Values estimated by a neural network for possibly hypothetical materials (not first-principles results)

Li2BaSiO4 (P63cm)
functional: ML-DFT (r2SCAN)
shear modulus μ: 39 GPa